Within ML-r2SCAN, LaZn4 on InP(001) is found to have an interface energy per unit area of -0.40 J m⁻². a Sc2Sb/c-BN(001) Schottky junction was studied in ML-r2SCAN, where its interface energy per unit area equals 1.82 J m⁻².